According to ML-r²SCAN, Ra₄CaTi₈Be₃O₂₄ (#146) has a predicted energy gap of 3.24 eV.
At the ML-r²SCAN level, In₂VO₄(PO₄) (#38) shows a predicted energy gap of 3.35 eV.
At the ML-r²SCAN level, Hf₂Pd₃Pt intermetallic (#99) shows a predicted energy gap of 0.00 eV.
According to ML-r²SCAN, ErCoSn₂ intermetallic (#11) (remark: 4f levels left out) has a predicted energy gap of 0.00 eV.
At the ML-r²SCAN level, La₃Pa₃SiRh₂₄C₂₄ (#5) shows a predicted energy gap of 0.00 eV.
At the ML-r²SCAN level, La₃Nd₃Si₃Bi₂As₆O₂₇ (#2) (remark: 4f levels left out) shows a predicted energy gap of 3.44 eV.
According to ML-r²SCAN, Na2Sc4Si9ON16 (Cm) has a predicted energy gap of 2.72 eV.
At the ML-r²SCAN level, ScCo₂B₂C (#139) shows a predicted energy gap of 0.00 eV.
At the ML-r2SCAN+rVV10 level, gold scandium indium oxide (Au₂ScInO₄) (#166) shows a predicted energy gap of 0.85 eV.
At the ML-r²SCAN level, beryllium gallium telluride (BeGa₂Te₂) (#35) shows a predicted energy gap of 0.28 eV.
At the ML-r²SCAN level, MgPd₈Cu₂ intermetallic (#12) shows a predicted energy gap of 0.00 eV.
According to ML-r2SCAN+rVV10, potassium yttrium tin sulfide (K₃Y₃SnS₈) (#166) has a predicted energy gap of 1.26 eV.
According to ML-BEEF-vdW, KGdOs3Si3 (P4/nmm) has a predicted energy gap of 0.00 eV.
At the ML-r²SCAN level, Ti₁₁In₄Cu₃Ir₃ intermetallic (#139) shows a predicted energy gap of 0.00 eV.
According to ML-r2SCAN+rVV10, Sr₅N₆B₁₀C₆ (#164) has a predicted energy gap of 0.00 eV.
At the ML-r2SCAN+rVV10 level, cesium bismuth hafnium oxide (Cs₅BiHfO₃) (#55) shows a predicted energy gap of 1.22 eV.